Surrogate-model predictions

surrogate r2SCAN+rVV10 predicts that Fm-3m Al(100) on F-43m GaAs(110) (remark: this method failed a lab check: work of separation) has a work of separation of 1.14 J m-2.
surrogate r2SCAN+rVV10 gives the Ba(110)/TiSi(210) interface (remark: this method has passed no lab check, and failed one on pairs that react) a work of separation of 1.6 J m-2.
surrogate r2SCAN+rVV10 predicts that Nb2AlC(0001) covered by ScSi(010) has a work of separation of 3.14 J m-2.
surrogate r2SCAN+rVV10 gives P63/mmc Ti2GaN(0001) on R-3 ZnGeO3(0001) (remark: this method failed a lab check: work of separation) a work of separation of 2.65 J m-2.
surrogate r2SCAN+rVV10 predicts that SrS(100) covered by CdP2(100) has a work of separation of 0.47 J m-2.
surrogate r2SCAN+rVV10 predicts that Pnma Sr2Ge(001) on F-43m ZnS(100) has a work of separation of 1.45 J m-2.
surrogate r2SCAN+rVV10 predicts that I4/mmm La2BiO2(101) on Cmcm ScSi(001) has a work of separation of 1.42 J m-2.
surrogate r2SCAN+rVV10 predicts that Y2Ti2O7(110) covered by AuSn(10-11) (remark: this method failed a lab check: work of separation) has a work of separation of 0.7 J m-2.
surrogate r2SCAN+rVV10 predicts that Im-3m Ta(110) on Pm-3m LaZn(100) has a work of separation of 3.31 J m-2.
surrogate r2SCAN+rVV10 gives HfW2(100) covered by TiRu(111) a work of separation of 5.11 J m-2.
surrogate r2SCAN+rVV10 gives CsF(100) covered by SiSe2(010) a work of separation of 0.17 J m-2.
surrogate r2SCAN+rVV10 predicts that CoAl2O4(110) covered by Ba3TiS5(001) has a work of separation of 1.4 J m-2.
surrogate r2SCAN+rVV10 gives CaO2(001) covered by BaNiO3(11-20) a work of separation of 0.92 J m-2.
surrogate r2SCAN+rVV10 gives Ta2Ni(101) covered by WC(11-20) a work of separation of 5.36 J m-2.
surrogate r2SCAN+rVV10 predicts that P21/m Ir4Si5(001) on P63/mmc Ta2AlC(0001) has a work of separation of 4.56 J m-2.
surrogate r2SCAN+rVV10 gives NiTiO3(0001) covered by AlAs(111)B a work of separation of 2 J m-2.
surrogate r2SCAN+rVV10 gives Cmcm ScGe(001) on Pmn21 TaIrTe4(001) a work of separation of 0.74 J m-2.
surrogate r2SCAN+rVV10 gives Pm-3n V3Sb(100) on Fm-3m ZrN(100) a work of separation of 2.86 J m-2.
surrogate r2SCAN+rVV10 predicts that C2/m TiO(20-1) on Fm-3m YP(100) has a work of separation of 1.36 J m-2.
surrogate r2SCAN+rVV10 predicts that Pd(001) on TiO2(101) (rutile structure) (remark: this method failed a lab check: a work of adhesion's change between two substrates) has a work of separation of 1.31 J m-2.
surrogate r2SCAN+rVV10 predicts that InP(110) covered by LaTe(100) (remark: this method failed a lab check: work of separation) has a work of separation of 1.04 J m-2.
surrogate r2SCAN+rVV10 predicts that RbBr(100) covered by Nd(0001) (remark: this method failed a lab check: work of separation) has a work of separation of 0.28 J m-2.
surrogate r2SCAN+rVV10 predicts that Cmcm SrSn(111) on Pm-3m BaMoO3(100) has a work of separation of 1.67 J m-2.
surrogate r2SCAN+rVV10 predicts that LuVO4(100) covered by Ba2ZnN2(101) has a work of separation of 0.59 J m-2.